Formula  Symmetry  Theory  Total infrared intensity [km/mol]
EuTaO4  I41/amd, #141  ML-r²SCAN and HSE06  5812
Sr<sub>2</sub>BAs<sub>2</sub>P<sub>2</sub>F<sub>7</sub>  Cmcm  ML-r²SCAN  5120
Hf<sub>9</sub>TiS<sub>20</sub>  C2/m  ML-r²SCAN  16853
Y<sub>3</sub>SbO<sub>3</sub>  C2/m  ML-r²SCAN  7730
BaMnS<sub>2</sub>O<sub>8</sub>  R-3  ML-r²SCAN+U and HSE06  6976
Ta<sub>2</sub>Zn<sub>4</sub>O<sub>9</sub>  P-3c1  ML-r²SCAN+U and HSE06  13477
Cu<sub>4</sub>In<sub>4</sub>Zr<sub>3</sub>HfS<sub>12</sub>  Cmcm  ML-r²SCAN  10938
Ca2Mn2OTe2Br2  I4/mmm  ML-r²SCAN and HSE06  3485
YN  Fm-3m  ML-r²SCAN  4462
MoIn<sub>2</sub>Ba<sub>3</sub>O<sub>9</sub>  P1  ML-r²SCAN  16038
Hf<sub>2</sub>La<sub>2</sub>O<sub>7</sub>  Fd-3m  ML-r²SCAN  11829
RuBi<sub>4</sub>Ca<sub>4</sub>O<sub>12</sub>  R-3c  ML-r²SCAN and HSE06  18345
Ca<sub>6</sub>TeSe<sub>2</sub>S<sub>3</sub>  C2/m  ML-r²SCAN+rVV10 and r²SCAN  4423
PrKSe<sub>2</sub>  C2/m  ML-r²SCAN+rVV10 and r²SCAN  893
AuZn<sub>2</sub>Al<sub>3</sub>Ti<sub>2</sub>N<sub>8</sub>  P2<sub>1</sub>/m  ML-r²SCAN  20115
triclinic NdBO<sub>3</sub>  -  ML-r²SCAN  4472